## Hf5AgMgBi (Pmm2), neutral Bi vacancy, Bi-rich
ML-r²SCAN results
formation energy E<sub>f</sub>: 3.4 eV

## Ca4GeSi (R-3m), neutral Ca vacancy, Ca-rich
ML-r²SCAN results
formation energy E<sub>f</sub>: 2.4 eV

## In<sub>2</sub>Au<sub>3</sub>Y<sub>2</sub> (Cmcm), neutral Vac<sub>Y</sub>, Y-rich regime
ML-r²SCAN results
formation energy E<sub>f</sub>: 3.0 eV

## NiBaSe<sub>2</sub> (R-3c), neutral Vac<sub>Ni</sub>, Ni-rich regime
ML-r²SCAN results
formation energy E<sub>f</sub>: 0.8 eV